Rough figures, taken from calculations and perturbed at random.

The approximate DFT-HSE06 E_mig for 3D diffusion for Sn_{i} migration in rhombohedral LiTaO3 (charge state +4) (remark: In r2SCAN the search met a form with two or more host atoms on other elements' sites, 2.0 eV under the path's top) is 3.86 eV.
The value we adopt for the approximate DFT-r2SCAN Em (3D, upper bound) of W migration by the interstitial mechanism in YF3 (Pnma, orthorhombic, charge +2, unpaired electrons: 2) is 2.27 eV.
Within approximate DFT-r2SCAN, the segregation energy E_seg from the In0.5Ga0.5As interior for C substituting for As or P at the In0.5Ga0.5As/InP(001) interface (impurity sheet density 0.72×10¹⁴ cm⁻²) comes to 0.13 eV.
If approximate DFT-r2SCAN is used for the Ti(Zr) alloy at 550 K, the resulting solute segregation energy at the strongest trapping site is 0.05 eV.
At the approximate r2SCAN+rVV10 with HSE06 band edges level, the CBM of WTeS relative to MoSTe for 1L-WTeS/1L-MoSTe is -0.84 eV.
The approximate DFT-r2SCAN functional places the E_mig for 3D diffusion for Ir-vacancy-assisted migration of Ir-site Ta in fcc Ir at 2.49 eV.
The entry for 1L-BiTeI/1L-MoSe2 (remark: this method failed a lab check: barrier for holes) records the approximate r2SCAN+rVV10 with HSE06 band edges VBM of MoSe2 relative to BiTeI as 0.48 eV.
With approximate DFT-HSE06, the E_bind for neutral pair from neutral constituents (energy released on pairing) for Hf replacing Al neighboring C replacing O (Hf_{Al}–C_{O}) in sapphire (Al2O3) is 4.31 eV.
Checked the approximate DFT-r2SCAN highest transition state energy for dopant hopping for Ag-vacancy-assisted migration of Ag-site Mg in fcc Ag and got 0.98 eV.
If approximate DFT-HSE06 is used for a H interstitial neighboring Mg replacing Ga (H_{i}–Mg_{Ga}) in cubic GaAs, the resulting E_bind for neutral pair from neutral constituents (energy released on pairing) is about 2.01 eV.
For a C interstitial neighboring a substitutional Zn impurity (C_{i}–Zn_{Si}) in diamond cubic Si (Fd-3m) (remark: Zn_Si–C_i can rearrange into a lower defect), approximate DFT-HSE06 gives the trap depth Ec − Et (-/2-) as -0.2 eV.
The trap level Et − Ev (3+/2+) for Al on Si's site next to N on O's site in ZrSiO4 (I41/amd) (remark: the host may rearrange around Al_Si–N_O(+2)), according to approximate PBE0, is 2.14 eV.
For LaOBr on MoO3, the CBM of LaOBr relative to MoO3 at the approximate r2SCAN+rVV10 with HSE06 band edges level of theory is 4.34 eV.
We consider F on O's site next to Ge on La's site in hexagonal La2O3 (P-3m1), for which the approximate DFT-HSE06 trap level Et − Ev (2+/0) is 3.6 eV.
Turning to Br_{i} migration in rhombohedral YOF (charge state +1), the approximate DFT-HSE06 E_mig for 3D diffusion amounts to about 1.5 eV.
For Mg on Al's site next to a vacancy of Al in wurtzite AlN (P63mc) (remark: Mg_Al–v_Al can rearrange into a lower defect), approximate DFT-HSE06 gives the trap depth Ec − Et (-/2-) as about 3.3 eV.
If approximate DFT-HSE06 is used for Sr replacing Zr neighboring C replacing O (Sr_{Zr}–C_{O}) in monoclinic ZrO2 (P2_1/c) (remark: the host may rearrange around Sr_Zr(0)), the resulting E_bind for neutral pair from neutral constituents (energy released on pairing) is about 4.69 eV.
The approximate DFT-r2SCAN value of the minimum computed energy of the pair at 4.45 Å relative to the pair at its shortest separation (total charge -2) for Lu on Hf's site next to N on O's site in monoclinic HfO2 (P21/c) is -0.34 eV.
